Estimates, from a fitted model

compound | ML-estimated formation enthalpy [eV/atom]
YBrO = -3.31
Co12O19 = -1.24
LaAl0.62Ni4.38 = -0.36
AgCuBrO = -0.54
Sc2SeS2 = -2.11
VIn2 = -0.02
ZnSi = 0.01
Ca2Bi3Br9NCl = -1.21
RbSe2 = -0.74
CdP (Pbca) = -0.17
Cr3Br = -0.22
CaGa1.4195Si0.2505 = -0.48
Sr2Pr3SnPt4 = -0.99
Li3V3As2F28 = -2.62
K2Er2BeSe5 = -1.73
Co2O = -0.69
DyN66 = 0.15
NiSb3 = -0.17
V6K = 0.12
K2Ga4Ge2Se11 = -0.79
Ta2RhF12 (P-1) = -2.98
Y3Zn (Pnma) = -0.24
Gd3Ni3Sn4 = -0.67
Sb4P2Pb4O19 = -1.80
KRb6AlZr3F22 = -3.67
Na6CoP3 = -0.48
Cs13Hf6P4I3N18 = -1.12
Ag15Si4 = 0.05
NaGeSe2 (R-3m) = -0.76
K2CS3 = -0.84
CsWBO5 (Pbcm) = -2.42
PtTe0.1043Se0.9387 = -0.31